Task: estimate the ML-r2SCAN+rVV10 result for a fluorite-type PtIn2(111)/hexagonal CuScO2(11-20) stack (remark: this method failed a lab check).
Answer: separation work 0.95 J/m²